Estimated by a model fitted to DFT

Formula; Method; Remark; Work per unit area to separate the interface into two free surfaces [J m⁻²]
Pm-3m YZn(100) on C2221 Y3TaO7(010); ML-r2SCAN+rVV10; this method failed a lab check: work of separation; 1.5
P-62m TaN(10-10) on Pmmn Cu3Al(100); ML-r2SCAN+rVV10; -; 3.2
cubic VTc(110) on top of hexagonal Sr(0001); ML-r2SCAN+rVV10; -; 2.2
tetragonal MgF2(100) on top of rhombohedral CuCrO2(1-102); ML-r2SCAN+rVV10; -; 0.9
P-6m2 LiPd(10-10) on R-3m GaGeTe(0001); ML-r2SCAN+rVV10; this method failed a lab check: work of separation; 1.2
orthorhombic TlI(001) on top of tetragonal K2PtCl4(001); ML-r2SCAN+rVV10; -; 0.3
P63/mmc MoS2(0001) on P42/mnm NiF2(101); ML-r2SCAN+rVV10; -; 0.3
Pnnm CrB4(100) on Pnma IrGe(011); ML-r2SCAN+rVV10; -; 4.1